ML estimates (not calculations).

formula & symmetry & theory & estimated dE_g/d ln V [eV] \\
\hline
monoclinic RbCd$_3$(HPO$_4$)$_2$(PO$_4$) & C2/c & ML-r²SCAN & -4.89 \\